# Output of a DFT surrogate for real and hypothetical materials

[ML-r2SCAN meta-GGA] Zr6Sc2Se3 (space group P-62m): elastic stiffness constant C11 = 163 GPa
[ML-r²SCAN+rVV10] La4BTe3 (space group Cmmm): elastic stiffness constant C11 = 105 GPa
[ML-r2SCAN meta-GGA] Zr3NiPdAlZn3 (space group P-6): elastic stiffness constant C11 = 204 GPa
[ML-r2SCAN meta-GGA] Ba2LaO4 (space group I4/mmm): elastic stiffness constant C11 = 146 GPa
[ML-r2SCAN meta-GGA] Ba2Pt6Ge (space group C2/m): elastic stiffness constant C11 = 172 GPa
[ML-r²SCAN+rVV10 and r²SCAN] Al2Sn2SbAsS8 (space group I-4c2): elastic stiffness constant C11 = 75 GPa
[ML-r²SCAN+rVV10] C8H10Br2MnN4O2 (space group C2/c): elastic stiffness constant C11 = 24 GPa
[ML-r2SCAN meta-GGA] Rb2TcO4 (space group I4/mmm): elastic stiffness constant C11 = 134 GPa
[ML-r2SCAN meta-GGA] Na2La2O4 (space group P21/c): elastic stiffness constant C11 = 132 GPa
[ML-r2SCAN meta-GGA] Ca5Sb4O15 (space group P-3m1): elastic stiffness constant C11 = 270 GPa
[ML-r2SCAN meta-GGA] PtIr4Ga3 (space group R-3m): elastic stiffness constant C11 = 399 GPa
[ML-r2SCAN meta-GGA] MnFe4Ir6 (space group P-4m2): elastic stiffness constant C11 = 418 GPa